# Neural-network predictions for known or invented materials

Formula & Functional & Remark & Hole barrier [eV] \\
\hline
Fd-3m SrPd2(110) on R3c LiTaO3(11-20) & ML-r2SCAN+rVV10 with HSE06 band edges & this method failed a lab check & 4.4 \\